{"formula": "KAs4O6At", "sg": "P6/mmm", "xc": "ML-r2SCAN+rVV10", "mean electron effective mass [electron masses]": 0.45}
{"formula": "Mg6N3Br2F", "sg": "P-3m1", "xc": "ML-r2SCAN+rVV10", "mean electron effective mass [electron masses]": 0.31}
{"formula": "ZnMo2F12", "sg": "#65", "xc": "ML-r2SCAN+U+rVV10", "mean electron effective mass [electron masses]": 12.5}
{"formula": "Ag16Cd7PdZr8S32", "sg": "P1", "xc": "ML-r2SCAN, without spin-orbit coupling, over all directions", "mean electron effective mass [electron masses]": 5.4}
{"formula": "CsRb2KI4", "sg": "#10", "xc": "ML-r2SCAN+rVV10", "mean electron effective mass [electron masses]": 0.36}
{"formula": "MgZn21Sn7PbO38", "sg": "C2/c", "xc": "ML-r2SCAN", "mean electron effective mass [electron masses]": 0.258}
{"formula": "C14H14FeN10", "sg": "#14", "xc": "ML-r2SCAN+rVV10", "mean electron effective mass [electron masses]": 9.5}
{"formula": "K2MoBr5F", "sg": "#107", "xc": "ML-r2SCAN+rVV10", "mean electron effective mass [electron masses]": 3.6}
{"formula": "Rb2NiBrCl3", "sg": "#107", "xc": "ML-r2SCAN+rVV10", "mean electron effective mass [electron masses]": 4.4}
{"formula": "CsNp2O7", "sg": "#10", "xc": "ML-r2SCAN", "mean electron effective mass [electron masses]": 4.7}
{"formula": "C8H8Br2N2", "sg": "#14", "xc": "ML-r2SCAN+rVV10", "mean electron effective mass [electron masses]": 4.4}
{"formula": "C10F8Cl2Cu2N2", "sg": "P21/c", "xc": "ML-r2SCAN+rVV10", "mean electron effective mass [electron masses]": 13.3}
{"formula": "Rb2ZrIBr5", "sg": "I4mm", "xc": "ML-r2SCAN+rVV10", "mean electron effective mass [electron masses]": 1.67}
{"formula": "Ag2SnCl4", "sg": "#42", "xc": "ML-r2SCAN+rVV10", "mean electron effective mass [electron masses]": 0.71}
{"formula": "ordered Na1.5Rb1.5Bi", "sg": "#156", "xc": "ML-r2SCAN+rVV10", "mean electron effective mass [electron masses]": 0.097}
{"formula": "ordered Mg0.5Cd0.5S", "sg": "#115", "xc": "ML-r2SCAN, without spin-orbit coupling, over all directions", "mean electron effective mass [electron masses]": 0.240}
{"formula": "AgScHfS4", "sg": "#74", "xc": "ML-r2SCAN+rVV10", "mean electron effective mass [electron masses]": 0.42}
{"formula": "Na2Li2SrBi2", "sg": "#166", "xc": "ML-r2SCAN+rVV10", "mean electron effective mass [electron masses]": 0.123}
{"formula": "La24In7SbO48", "sg": "#8", "xc": "ML-r2SCAN", "mean electron effective mass [electron masses]": 1.05}
{"formula": "Sr4MgAs8O24I2", "sg": "#147", "xc": "ML-r2SCAN+rVV10", "mean electron effective mass [electron masses]": 0.45}
{"formula": "C13H17POS", "sg": "#2", "xc": "ML-r2SCAN+rVV10", "mean electron effective mass [electron masses]": 5.6}
{"formula": "KZn2(BO3)Cl2", "sg": "#155", "xc": "ML-r2SCAN", "mean electron effective mass [electron masses]": 0.51}
{"formula": "tin(II) selenide", "sg": "#156", "xc": "ML-r2SCAN+rVV10", "mean electron effective mass [electron masses]": 0.261}
{"formula": "MgHf2VO6", "sg": "#146", "xc": "ML-r2SCAN+U", "mean electron effective mass [electron masses]": 4.1}
{"formula": "BaAl2Cd3Ge3O13", "sg": "#230", "xc": "ML-r2SCAN", "mean electron effective mass [electron masses]": 0.31}
{"formula": "RbHg2InS4", "sg": "#23", "xc": "ML-r2SCAN+rVV10", "mean electron effective mass [electron masses]": 0.34}
{"formula": "C24H38Sr4I6N4O4", "sg": "#2", "xc": "ML-r2SCAN+rVV10", "mean electron effective mass [electron masses]": 6.9}
{"formula": "CdScInCl6", "sg": "P312", "xc": "ML-r2SCAN+rVV10", "mean electron effective mass [electron masses]": 2.9}
{"formula": "Zn6H16I4N2Pb", "sg": "#14", "xc": "ML-r2SCAN+rVV10", "mean electron effective mass [electron masses]": 0.64}
{"formula": "Cs2TlI3", "sg": "Immm", "xc": "ML-r2SCAN+rVV10", "mean electron effective mass [electron masses]": 0.58}
{"formula": "RaSrF5", "sg": "#19", "xc": "ML-r2SCAN+U", "mean electron effective mass [electron masses]": 21.3}
{"formula": "Rh(SeO4)F", "sg": "P-1", "xc": "ML-r2SCAN", "mean electron effective mass [electron masses]": 1.78}